These calculated values have been blurred a little, so none is exact.

This section concerns hexagonal AlN (10-10)/orthorhombic Sr2Ge (100), whose valence-band edge of AlN above that of Sr2Ge in approximate r2SCAN+rVV10 with HSE06 band edges is about -3.1 eV.
Using approximate PBE0, we find that the pairing energy for (C_O–C_O) (q = +4) formed from C_O (q = +2) + C_O (q = +2) (energy cost of separating the pair) for C on O's site next to C on O's site in alpha-Al2O3 (R-3c) (remark: C_O–C_O(+4) may not be converged; the host may rearrange around C_O–C_O(+4); a level of C_O–C_O may be missing) is about 2.68 eV.
Evaluating the E(−2/−3) - E_VBM for Re on W's site next to a vacancy of W in 2H-WSe2 (P63/mmc) (remark: at or just beyond a band edge in HSE06) with approximate HSE gives about 1.54 eV.
Turning to the N_C-O_C associate in 3C-CSi (No. 216), the approximate r²SCAN pairing energy for (N_C–O_C) (q = +2) formed from N_C (q = +1) + O_C (q = +1) (energy cost of separating the pair) amounts to -0.6 eV.
Method: approximate HSE; property: E_CBM - E(−2/−4); structure: the Si_Hf-Ta_Hf associate in HfO4Zr (No. 7, alloy in an ordered configuration) (remark: some electrons of Si_Hf–Ta_Hf(-2) may be the host's own; some electrons of Si_Hf–Ta_Hf(-4) may be the host's own; Si_Hf–Ta_Hf(-4) may not be converged); value: 0.1 eV.
Within approximate PBE0, the pairing energy for (Hf_Ga–S_O) (q = +1) formed from Hf_Ga (q = +1) + S_O (q = 0) (energy cost of separating the pair) for the Hf_Ga-S_O associate in beta-Ga2O3 comes to about -0.7 eV.
The approximate HSE pairing energy for neutral defects (energy cost of separating the pair) for the Si_Ge-Si_Ge associate in Ge is about -0.25 eV.
For the lowest energy found at a separation of 4.49 Å relative to the nearest-neighbor pair (charge state -2) for the N_O-Sc_Hf associate in monoclinic HfO2 (No. 14), the approximate r²SCAN value is 0.19 eV.
For substitutional Be on the Si site at the GaP/Si(001) interface (1.69 x 10^14 cm^-2), the approximate r²SCAN energy change on moving the impurity from the main interface site to a substitutional site in the first silicon atomic layer is about -0.04 eV.
Entry for As in place of N at the interface of Al0.25Ga0.75N on GaN(0001) (2.85×10¹⁴ per cm²): approximate HSE interfacial segregation energy relative to bulk GaN = 0.0 eV.
The value we adopt for the approximate HSE dopant energy in bulk Si relative to bulk Si0.75Ge0.25 of substitutional Zn on Ge or Si sites at the Si/Si0.75Ge0.25(001) heterointerface (1.66 x 10^14 cm^-2) (remark: the alloy is an ordered stand-in) is about 0.3 eV.
